# Machine-learning estimates for possibly hypothetical materials (not simulated directly)

[ML-r²SCAN] AgB₂O₄ (space group I4̄2d): ε_inf = 4.70
[ML-r2SCAN and r2SCAN+rVV10] Rb2CaAsP (space group P4mm): ε_inf = 4.95
[ML-HSE06] C₇H₄CuN₄O₃ (space group P1̄): ε_inf = 3.08
[ML-HSE06] MgW(CO3)2 (space group P4/n): ε_inf = 3.12
[ML-r²SCAN] SrCa₃Zr₄Te₄O₂₄ (space group P2/m): ε_inf = 3.85
[ML-r²SCAN] GeRuO₄ (space group P2₁/m): ε_inf = 7.51
[ML-HSE06] C₁₄H₁₄O₃ (space group P2₁): ε_inf = 2.77
[ML-r²SCAN] K₂CaF₄ (space group P1): ε_inf = 1.94
[ML-r²SCAN] Ca₁₂Zn₁₇O₂₉ (space group F4̄3m): optical dielectric constant calculated with r2SCAN = 3.65
[ML-HSE06] RaGeF₆ (space group F4̄3m): ε_inf = 2.03
[ML-r²SCAN] ordered GeSe₀.₅S₀.₅ (space group Pm): optical dielectric constant calculated with r2SCAN = 13.1
[ML-r²SCAN] Cs₂KRbTl₄Cl₁₆ (space group P1̄): optical dielectric constant calculated with r2SCAN = 2.96